| Formula | Functional | Electron barrier [eV] |
|---|---|---|
| Os(0001) on LiF(001) (rock salt structure) | ML-r2SCAN+rVV10 with HSE06 band edges | 6.6 |
| Ga (010)/La2SiO5 (−101) | ML-r2SCAN+rVV10 with HSE06 band edges | 2.6 |
| Ni (001)/Si2N2O (110) | ML-r2SCAN+rVV10 with HSE06 band edges | 4.2 |
| Cu(001) on La2SiO5(−101) (X1 oxyorthosilicate structure) | ML-r2SCAN+rVV10 with HSE06 band edges | 2.6 |